A fitted model's guesses for known or invented materials (not simulated directly):

ML-HSE06+SOC run on interface of In0.125Al0.25Ga0.625N with Cd0.0625Zn0.9375O, pseudomorphic on AlN(0001) (remark: this method failed a lab check) finished: conduction band discontinuity ΔEc (positive if higher in Cd0.0625Zn0.9375O) = -0.46 eV